Machine-learning estimates, not calculations

{"compound": "hexagonal gallium nitride", "system": "B(Ga)–Fe(i) center", "method": "ML-estimated HSE06", "remark": "shallow levels aren't counted", "E(+/0) - E_VBM [eV]": 2.72}
{"compound": "hexagonal boron nitride", "system": "Li(B)–Li(B) center", "method": "ML-HSE06", "remark": "shallow levels aren't counted", "E(3-/4-) - E_VBM [eV]": 4.24}
{"compound": "cubic Sc2O3", "space_group": "Ia-3", "system": "Ag on Sc's site next to interstitial H", "method": "ML-HSE06", "remark": "shallow levels aren't counted", "E(+/0) - E_VBM [eV]": 1.08}
{"compound": "4H-silicon carbide", "system": "Ge(Si)–Cu(i) center", "method": "ML-HSE06", "binding energy (Fermi energy at mid-gap, > 0 is attractive) [eV]": 0.09}
{"compound": "tin dioxide (SnO2)", "space_group": "P42/mnm, no. 136", "system": "Fe interstitial migration, rutile, doubly positive", "method": "ML-predicted r2SCAN", "migration barrier [eV]": 0.62}
{"compound": "BAs", "space_group": "F-43m", "system": "Ni migration by the interstitial mechanism, zinc-blende, charge +2", "method": "ML-estimated HSE06", "migration barrier [eV]": 1.94}
{"compound": "ZrSiO4", "space_group": "I41/amd", "system": "N on O's site next to Ti on Zr's site", "method": "ML-estimated HSE06", "binding energy ((N(O)-Ti(Zr))[4+] from N(O)[4+] + Ti(Zr)[0], > 0 is attractive) [eV]": 0.7}
{"compound": "monoclinic hafnium oxide", "space_group": "P21/c, no. 14", "system": "Lu(Hf)–Ni(i) center", "method": "surrogate HSE06", "binding energy (Fermi energy at the conduction band edge, > 0 is attractive) [eV]": -0.11}